Estimates, from a fitted model

# ML-estimated linear thermal expansion coefficient [10⁻⁶/K]; ML-estimated formation enthalpy [eV per atom]
Nb₂CSe 8.8, -0.80
TaSi₀.₁₅B₁.₈₄ 6.9, -0.63
Pd₀.₇₄Se₀.₂₆ 13.8, -0.20
Tm3Cu6Ge6C 13.8, -0.42
Y₂.₉₄Sr₀.₀₆FeO₆ 8.7, -3.4
Nb₅SiB₂ 7.5, -0.70
MnO₄Zn₂ 10.7, -1.9
FeSi₂.₂₉Ge₀.₀₄ 9.2, -0.31